Estimates from a network trained on simulations for possibly hypothetical materials (not first-principles results):

ML-r2SCAN+rVV10 shifted to the HSE06 gap run on Cs2Ac2NpS6 in C2/m finished: index of refraction for c-polarized light (589 nm) = 2.0
ML-DFT-r2SCAN run on monoclinic Hf6InPt5 in #12 finished: highest plasma frequency ωp in any direction = 3.3 eV
ML-r2SCAN shifted to the HSE06 gap run on monoclinic O11P2W2 in #11 finished: threshold energy for direct absorption of 1 per micrometer = 4.1 eV
ML-r2SCAN+U run on rhombohedral CoFeO5V in #146 finished: crystallographic density Dx = 4.6 g/cm3
ML-r2SCAN+U+rVV10 run on rhombohedral iron(II) fluoride (FeF2) in #166 finished: largest phonon frequency in the Brillouin zone = 513 cm-1
ML-r2SCAN+rVV10 run on monoclinic As3ClSc6Se2 in #12 finished: RMS Fermi velocity = 5.0 ×10⁵ m/s
ML-DFT-r2SCAN run on ZnGaCu2SnBS6 in C2/c finished: highest zone-center longitudinal optical phonon frequency = 713 cm-1
ML-DFT-r2SCAN run on BaCa3F8 in Pm-3m finished: reflectivity below the band gap = 0.039
ML-r2SCAN+SOC run on rhombohedral As2CdCs2Rb2 in #166 finished: spin splitting of the conduction band = 0 meV
ML-r2SCAN+U+rVV10 shifted to the HSE06 gap run on Li6Mn7Al2I14Cl8 in R-3 finished: ideal solar cell efficiency η (thickness L = 0.5 μm, direct absorption) = 1 %
ML-r2SCAN+rVV10 run on monoclinic AsBi4Fr3O9 in #11, temp. 300 K finished: κL at 100 nm grain size = 0.7 W m-1 K-1
ML-DFT-r2SCAN run on tetragonal Al3Pt4TaY2 in #115 finished: product of resistivity and electron mean free path along the most favourable axis = 14 ×10⁻¹⁶ Ω m²
ML-r2SCAN+U run on rhombohedral B2MnNd4Ni3O13 in #161 finished: vibrational free energy at 50 K = 73 meV per atom
ML-DFT-r2SCAN run on monoclinic BaNb2O8Ra2 in #15 finished: electron effective mass along c = 0.9 mₑ
ML-r2SCAN+rVV10 run on trigonal BiS3Sn in #162, temp. 300 K finished: κL at 100 nm grain size = 1.5 W m-1 K-1
ML-r2SCAN+rVV10 run on Y6GeAs2S3 in C2/m finished: unscreened free-carrier plasma energy ħω_p = 4.3 eV
ML-DFT-r2SCAN run on rhombohedral B2BaO6Sc in #148 finished: reflectance at the local minimum of the reflection spectrum = 2 %
ML-DFT-r2SCAN run on tetragonal OSbTa8 in #99 finished: total magnetic moment per atom = 0.00 μ_B/atom
ML-DFT-r2SCAN run on MnSnO in Pmn21 finished: Poisson's coefficient ν = 0.27
ML-DFT-r2SCAN run on orthorhombic Al21Sc20Sn6Zn4 in #65 finished: worst-axis ρ0λ = 41 ×10⁻¹⁶ Ω m²
ML-r2SCAN with HSE06 band edges run on orthorhombic Cu3NiO4 in #31, O interstitial, under the most favorable growth conditions for the defect (remark: further charges may be stable) finished: defect formation energy of the +2 charge state for EF at the valence band edge = 1.7 eV
ML-DFT-r2SCAN run on monoclinic Ca2In2La3 in #12 finished: lowest of the three principal unscreened plasma energies = 1.5 eV
ML-DFT-r2SCAN run on tetragonal GeLa2Mo4Zn3 in #115 finished: color coordinate L* = 81
ML-DFT-HSE06 run on orthorhombic Cs2F6KSc in #71 finished: αe = 13 Å³ per formula unit